# Machine-learning estimates for possibly hypothetical materials (not calculations)

According to ML-r2SCAN, the Ta-Fe-Cu compound Ta4Fe3Cu in No. 123 has an electrical resistivity times electron mean free path (ρ·λ) for transport along the best axis of 11.0 ×10⁻¹⁶ Ω m².
According to ML-r2SCAN, Ta2IrC in P63/mmc has an interband imaginary permittivity ε″ at 5 eV of 12.0.
At the ML-r2SCAN level, cesium hexafluorophosphate (CsPF6) in No. 148 shows an average elastic wave velocity vm of 1.50 km/s.
At the ML-r2SCAN shifted to the HSE06 gap level, tricalcium disilicate (Ca3Si2O7) in No. 14 shows a real part of the complex refractive index at 589 nm of 1.67.